Wherever a method is named below, the value is a machine-learned estimate of what it would give, not a calculation or measurement. Some random noise has been added.

When Nb at an interstitial site at the ZrPt3 (relaxed from COD 1522858)/Ge(110) interface (remark: an idealized interface) is treated with ML-estimated r2SCAN, the segregation energy per dopant atom is about -2.9 eV.
Using ML-estimated r2SCAN, we find that the segregation energy (dopant energy at the best interface site minus that inside the semiconductor) for an interstitial Hf atom located at the Ge(001)/amorphous Ga2O3 boundary (remark: an idealized interface; a learned potential made the glass) is -7.6 eV.
[ML-estimated r2SCAN] The bulk-to-interface segregation energy for the Cr interstitial at the interface between Cr and Si(111) (remark: an idealized interface) is -3.1 eV.
Checked the ML-estimated r2SCAN segregation energy per dopant atom for the Si-on-Ge substitution at the interface of Ge(111) with an overlayer of Rh2Ge (remark: an idealized interface) and got -0.50 eV.
With the ML-estimated r2SCAN functional, the bulk-to-interface transfer energy (dopant energy at the best interface site minus that in the semiconductor) for interstitial Nb at the plane of contact between Yb and SiGe(001) (remark: an idealized interface) works out to about -3.7 eV.
